Estimated by a model fitted to DFT

monoclinic HfO2 [P21/c], interstitial F next to interstitial Fe; surrogate hybrid DFT (HSE06) (remark: shallow levels aren't counted); transition level above valence band (+3/+2) 0.9 eV
wurtzite AlN [P63mc], lithium at the aluminum position neighboring interstitial carbon; ML-hybrid DFT (HSE06) (remark: shallow levels aren't counted); transition level above valence band (-1/-2) 3.74 eV
4H-SiC, carbon monovacancy neighboring interstitial copper; surrogate hybrid DFT (HSE06) (remark: shallow levels aren't counted); transition level above valence band (+2/+1) 0.92 eV
beta-Si3N4, boron at the silicon position neighboring zirconium at the silicon position; surrogate hybrid DFT (HSE06) (remark: shallow levels aren't counted); transition level above valence band (-2/-3) 5.59 eV
diamond cubic Si [Fd-3m], tellurium at a substitutional site neighboring interstitial chromium; ML-estimated hybrid DFT (HSE06) (remark: shallow levels aren't counted); transition level above valence band (+1/0) 1.1 eV
β-Ga2O3 [C2/m], Hf on Ga's site next to interstitial vanadium (V, which isn't a vacancy); ML-predicted hybrid DFT (HSE06) (remark: shallow levels aren't counted); transition level above valence band (+2/+1) 3.48 eV
molybdenite (MoS2) [P63/mmc], tin at the molybdenum position neighboring tungsten at the molybdenum position; ML-predicted hybrid DFT (HSE06) (remark: shallow levels aren't counted); transition level above valence band (0/-1) 0.18 eV
HfZrO4 [Pc], iron at the hafnium position neighboring potassium at the hafnium position, alloy in an ordered configuration; ML-hybrid DFT (HSE06) (remark: shallow levels aren't counted); transition level above valence band (-1/-2) 1.39 eV
rock-salt MgO, antimony at the magnesium position neighboring interstitial manganese; ML-predicted hybrid DFT (HSE06) (remark: shallow levels aren't counted); transition level above valence band (+1/0) 5.09 eV
wurtzite GaN [P63mc], Be on Ga's site next to Si on N's site; ML-predicted hybrid DFT (HSE06) (remark: shallow levels aren't counted); transition level above valence band (-1/-2) 2.5 eV
alpha-Al2O3 [R-3c], Br on O's site next to O on Al's site; estimated hybrid DFT (HSE06) (remark: shallow levels aren't counted); transition level above valence band (+4/+3) 0.22 eV
zinc-blende AlAs [F-43m], lanthanum at the aluminum position neighboring interstitial iron; ML-hybrid DFT (HSE06) (remark: shallow levels aren't counted); transition level above valence band (+2/+1) 0.23 eV
monoclinic ZrO2 [P21/c], cadmium at the zirconium position neighboring magnesium at the zirconium position; ML-estimated hybrid DFT (HSE06) (remark: shallow levels aren't counted); transition level above valence band (0/-1) 1.09 eV
zinc-blende GaP [F-43m], carbon at the gallium position neighboring titanium at the gallium position; ML-estimated hybrid DFT (HSE06) (remark: shallow levels aren't counted); transition level above valence band (+1/0) 1.31 eV
cubic diamond (C), interstitial copper neighboring interstitial fluorine; estimated hybrid DFT (HSE06) (remark: shallow levels aren't counted); transition level above valence band (0/-1) 4.5 eV
zinc-blende GaAs [F-43m], Cd on Ga's site next to a vacancy of Ga; ML-estimated hybrid DFT (HSE06) (remark: shallow levels aren't counted); transition level above valence band (0/-2) 0.51 eV